Machine-learning estimates, not calculations

At the ML-predicted HSE06 level, N on O's site next to a vacancy of Hf in HfO2 (Pca21) shows a binding energy of the -5 complex of -0.75 eV.
At the ML-predicted HSE06 level, N on the Si sublattice and the F_C substitutional defect on neighbouring sites in 4H-SiC shows a binding energy (positive if they attract) (Fermi level at the valence band's top) of 0.24 eV.
At the ML-predicted HSE06 level, P in place of one Te atom paired with a Ni interstitial in zinc-blende ZnTe shows a binding energy, neutral complex from neutral partners of 1.18 eV.
At the ML-predicted HSE06 level, Sb at a Ga site paired with Sb substituting for Ga in wurtzite GaN (P63mc) shows a defect-pair binding energy for Sb_Ga(+2) + Sb_Ga(+2) + 2 e⁻ → Sb_Ga–Sb_Ga(+2) of -0.75 eV.